formula	functional	unrelaxed interfacial cleavage energy [J m⁻²]
monolayer GeS on WSi2(110)	ML-r2SCAN+rVV10	1.59
single-layer phosphorene on a Ni(100) electrode	ML-r2SCAN+rVV10	4.22
monolayer PtS2 on VSe2	ML-r2SCAN+rVV10	0.30
monolayer BiOI on CoSi2(111)	ML-r2SCAN+rVV10	0.28
single-layer GeS on a CoSi2(111) electrode	ML-r2SCAN+rVV10	1.18
single-layer ZrS3 on a Ga(010) electrode	ML-r2SCAN+rVV10	0.88
monolayer MoS2 on Hf(10-10)	ML-r2SCAN+rVV10	3.59
single-layer HfS2 on an Au(111) electrode	ML-r2SCAN+rVV10	0.53
single-layer Sb2Te3 on a Cu3Au(111) electrode	ML-r2SCAN+rVV10	1.01
single-layer Bi2Se3 on an IrTe2 electrode	ML-r2SCAN+rVV10	0.29
single-layer PbI2 on a Ti3C2Cl2 electrode	ML-r2SCAN+rVV10	0.19
single-layer α-In2Se3 (octahedral In down) on a ZrTe2 electrode	ML-r2SCAN+rVV10	0.28
monolayer MoTe2 on Ti2CCl2	ML-r2SCAN+rVV10	0.27
monolayer MoTe2 on NiSi2(111)	ML-r2SCAN+rVV10	0.44
single-layer ZrS3 on a Tl(10-10) electrode	ML-r2SCAN+rVV10	0.43
single-layer antimonene on a Ti(0001) electrode	ML-r2SCAN+rVV10	2.21